Task: estimate the ML-r2SCAN+rVV10 result for 1L WSe₂ supported on Cu(100).
Answer: unrelaxed work of separation 0.86 J/m²

Task: estimate the ML-r2SCAN+rVV10 result for 1L SnSe₂ supported on HfTe₂.
Answer: unrelaxed work of separation 0.22 J/m²

Task: estimate the ML-r2SCAN+rVV10 result for 1L ZrS₂ supported on PdTe₂.
Answer: unrelaxed work of separation 0.26 J/m²

Task: estimate the ML-r2SCAN+rVV10 result for monolayer ZrSe2 on Y(0001).
Answer: unrelaxed work of separation 2.37 J/m²

Q: What does ML-r2SCAN+rVV10 give for monolayer SnO on Y(0001)?
A: The unrelaxed work of separation is 1.35 J/m².

Q: What does ML-r2SCAN+rVV10 give for 1L TiS₃ supported on Ir(100)?
A: The unrelaxed work of separation is 3.09 J/m².

Q: What does ML-r2SCAN+rVV10 give for 1L WSSe (S side down) supported on Ta(111)?
A: The unrelaxed work of separation is 2.24 J/m².

Task: estimate the ML-r2SCAN+rVV10 result for 1L Sb₂Te₃ supported on Ag(100).
Answer: unrelaxed work of separation 0.85 J/m²

Task: estimate the ML-r2SCAN+rVV10 result for 1L WSi₂N₄ supported on Ru(101̄1).
Answer: unrelaxed work of separation 0.61 J/m²

Task: estimate the ML-r2SCAN+rVV10 result for 1L phosphorene supported on Bi(011̄2).
Answer: unrelaxed work of separation 0.40 J/m²

Q: What does ML-r2SCAN+rVV10 give for 1L SnS₂ supported on Al(100)?
A: The unrelaxed work of separation is 7.55 J/m².

Task: estimate the ML-r2SCAN+rVV10 result for 1L PtSe₂ supported on VTe₂.
Answer: unrelaxed work of separation 0.29 J/m²

Q: What does ML-r2SCAN+rVV10 give for monolayer SnS2 on Pt(100)?
A: The unrelaxed work of separation is 2.75 J/m².

Q: What does ML-r2SCAN+rVV10 give for monolayer HfSe2 on Ta2Se?
A: The unrelaxed work of separation is 0.38 J/m².

Q: What does ML-r2SCAN+rVV10 give for 1L HfSe₂ supported on ZrSiSe?
A: The unrelaxed work of separation is 0.26 J/m².

Task: estimate the ML-r2SCAN+rVV10 result for monolayer PtS2 on Ru(0001).
Answer: unrelaxed work of separation 2.04 J/m²

Q: What does ML-r2SCAN+rVV10 give for 1L ZrSe₂ supported on Cu(110)?
A: The unrelaxed work of separation is 1.13 J/m².

Q: What does ML-r2SCAN+rVV10 give for 1L PtTe₂ supported on ZrSiSe?
A: The unrelaxed work of separation is 0.32 J/m².

Task: estimate the ML-r2SCAN+rVV10 result for monolayer h-BN on Co(10-10).
Answer: unrelaxed work of separation 0.53 J/m²

Q: What does ML-r2SCAN+rVV10 give for 1L WSSe (Se side down) supported on HfTe₂?
A: The unrelaxed work of separation is 0.27 J/m².

Q: What does ML-r2SCAN+rVV10 give for 1L HfSe₂ supported on ZrSiS?
A: The unrelaxed work of separation is 0.27 J/m².

Q: What does ML-r2SCAN+rVV10 give for 1L α-In₂Se₃ (tetrahedral In down) supported on Rh(110)?
A: The unrelaxed work of separation is 2.82 J/m².

Q: What does ML-r2SCAN+rVV10 give for 1L Bi₂Se₃ supported on Os(0001)?
A: The unrelaxed work of separation is 2.55 J/m².

Task: estimate the ML-r2SCAN+rVV10 result for 1L GaTe supported on AuAl₂(111).
Answer: unrelaxed work of separation 0.44 J/m²